# Approximate values from a learned model for materials that may not exist (not simulated directly)

We ran ML-r2SCAN, quasi-harmonic to first order on Mg6 Ni6 Sr1 in Immm and found that its mean linear thermal expansion at 300 K by r2SCAN is 15.3 10⁻⁶/K.
When the point defect Vac_Cu^× in Ba1 Cu1 Mo8 O27 Tb2 Tm8 in P1 (Cu-rich growth conditions) is calculated with ML-r²SCAN, the defect formation energy is 0.35 eV.
When amorphous As23Ge35W25Se17 is calculated with ML-r²SCAN (remark: a learned potential made the glass), the static dielectric constant is 18.7.
When the point defect Au_As in Al1 As3 In2 in I-4m2 is calculated with an ML model of the study of a defect (r2SCAN+rVV10, against HSE06's band edges) (remark: further charges may be stable), the defect's formation energy in mid-gap, under the growth that favours it is 1.75 eV.
When Ge1 Si3 Ti4 in P21/m is calculated with ML-r²SCAN, the mean linear thermal expansion at 300 K is 8.6 ppm/K.
When the (201) face of Nb2 Sb1 Se2 in P21/m is calculated with ML-r2SCAN+rVV10, the surface energy is 0.74 J/m².
When the point defect Fe_Al in Al1 Cl6 I1 in P21 is calculated with ML-r2SCAN+rVV10 with HSE06 band edges (remark: further charges may be stable), the transition level above valence band (0/-1) is 2.01 eV.
When YNb4Ru2 in P63/mmc is calculated with ML-r²SCAN, the estimated band gap is 0.00 eV.
When Si0.87Zr0.13O0.878N0.748 glass is calculated with ML-r2SCAN+rVV10 (remark: a learned potential made the glass), the Young's modulus is 146 GPa.
When Hf on S's site in HfSnS4 in C2/m is calculated with ML-HSE (remark: further charges may be stable), the transition level above valence band (0/-1) is 1.42 eV.
We ran ML-r2SCAN+rVV10 with HSE06 band edges on R-3m Bi2Te3(0001) on R-3m RbHoO2(10-14) (remark: 4f levels left out) and found that its valence offset (film less substrate) is 0.17 eV.
We ran ML-r2SCAN+rVV10 with HSE06 band edges on tetragonal Nb4O5(100) on cubic InP(111)B (remark: this method failed a lab check) and found that its electron barrier is 0.38 eV.
When the (112) face of Ge4 Pd3 Ru1 Zr2 in P-4m2 is calculated with ML-r²SCAN, the work function is 4.54 eV.
When Ge1 Ir1 Si2 in P-6m2 is calculated with ML-r²SCAN, the shear modulus is 45.8 GPa.
We ran ML-r²SCAN on the (1-10) face of Ga1 Mg1 O3 in P-1 and found that its ionization potential is 6.16 eV.
We ran ML-r2SCAN+rVV10 on Fm-3m Ba2MgWO6(100) on Ia-3 Lu2O3(110) (remark: this method failed a lab check) and found that its work of separation is 2.20 J/m².